| Crystal | Method | Remark | Separation work [J m⁻²] |
|---|---|---|---|
| Fm-3m LiF(100) on R-3c Ga2O3(01-12) | ML-r2SCAN+rVV10 | this method failed a lab check | 0.9 |
| Pm-3m CuAu3(100) on P-3m1 Rb2PtC2(10-10) | ML-r2SCAN+rVV10 | this method failed a lab check | 0.6 |
| Pnma SrCO3(101) on P-3m1 HfSe2(0001) | ML-r2SCAN+rVV10 | this method failed a lab check | 0.3 |
| P63/mmc NbSe2(0001) on Pnna BiNbO4(010) | ML-r2SCAN+rVV10 | this method failed a lab check | 0.3 |
| Ima2 Sr2In2O5(100) on P42/nmc ZrO2(001) | ML-r2SCAN+rVV10 | this method failed a lab check | 2.0 |
| P42/ncm AuI(001) on Immm LiC(101) | ML-r2SCAN+rVV10 | this method failed a lab check | 0.2 |
| Fm-3m LaMg3(111) on Pm-3m Po(110), coincidence cell 3 | ML-r2SCAN+rVV10 | this method failed a lab check | 2.2 |
| P63/mmc NbSe2(0001) on Fm-3m Co2FeAl(111) | ML-r2SCAN+rVV10 | this method failed a lab check | 2.3 |
| Fm-3m TbTe(100) on C2/c LaNbO4(110) | ML-r2SCAN+rVV10 | this method failed a lab check | 0.7 |
| R-3m AgScO2(0001) on Cmc21 Cs2S3(010) | ML-r2SCAN+rVV10 | this method failed a lab check | 1.2 |
| Pm-3m BaMoO3(110) on Fm-3m Rb2SnCl6(110) | ML-r2SCAN+rVV10 | this method failed a lab check | 1.0 |
| P-3m1 Mg3Nb6O11(11-20) on Fm-3m KI(110) | ML-r2SCAN+rVV10 | this method failed a lab check | 0.7 |
| I-4 Zr3Te(110) on P-4m2 HgCdTe2(001) [zincblende (100)] | ML-r2SCAN+rVV10 | this method failed a lab check | 2.4 |
| Pnma Pd3B(010) on P-3m1 CaZn2As2(0001) | ML-r2SCAN+rVV10 | this method failed a lab check | 2.0 |
| Pm-3m SrZrO3(100) on Pmc21 InGaN2(100) [wurtzite (11-20)] | ML-r2SCAN+rVV10 | this method failed a lab check | 2.6 |
| Ia-3 La2O3(110) on Pca21 HfO2(100) | ML-r2SCAN+rVV10 | this method failed a lab check | 1.7 |
| Pm-3n Nb3Ge(110) on P-3m1 Mg3Nb6O11(10-10) | ML-r2SCAN+rVV10 | this method failed a lab check | 3.1 |
| Pmmm KAuO2(001) on R-3m Bi2Te2Se(0001) | ML-r2SCAN+rVV10 | this method failed a lab check | 0.2 |
| I41/amd CaCrO4(110) on Ia-3 Lu2O3(100) | ML-r2SCAN+rVV10 | this method failed a lab check | 1.3 |
| Pnma Ca2Ge(011) on Pnma Sn2S3(001) | ML-r2SCAN+rVV10 | this method failed a lab check | 1.5 |
| Im-3m Li(110) on F-43m VFeSb(110) | ML-r2SCAN+rVV10 | this method failed a lab check | 2.0 |
| P-6m2 WC(10-10) on P-43m Cu3NbSe4(110), coincidence cell 4 | ML-r2SCAN+rVV10 | this method failed a lab check | 1.1 |
| F-43m GaSb(100) on Fd-3m C(100) | ML-r2SCAN+rVV10 | this method failed a lab check | 3.0 |
| Fm-3m LiBr(100) on F-43m InAs(110) | ML-r2SCAN+rVV10 | this method failed a lab check | 0.3 |
| P63/mmc Zr(0001) on Fd-3m Ge(110) | ML-r2SCAN+rVV10 | this method failed a lab check | 3.1 |
| R-3m Ba3P2O8(0001) on P21/c La2Si2O7(011) | ML-r2SCAN+rVV10 | this method failed a lab check | 1.3 |
| P4/mmm BaNb7O9(001) on Fm-3m Ir(100) | ML-r2SCAN+rVV10 | this method failed a lab check | 2.5 |
| Fm-3m Na2O(111) on F-43m InSb(111)A | ML-r2SCAN+rVV10 | this method failed a lab check | 0.7 |
| Fm-3m K2Te(110) on P21/c TaON(111) | ML-r2SCAN+rVV10 | this method failed a lab check | 0.7 |
| Pm-3m ThTe(111) on F-43m GaSb(111)B, coincidence cell 2 | ML-r2SCAN+rVV10 | this method failed a lab check | 2.2 |
| Im-3m Na(110) on P63/mmc Be(10-10), fit 4 | ML-r2SCAN+rVV10 | this method failed a lab check | 1.3 |
| P63/mmc Ta2GaC(0001) on P4/nmm Bi2OS2(001) | ML-r2SCAN+rVV10 | this method failed a lab check | 3.2 |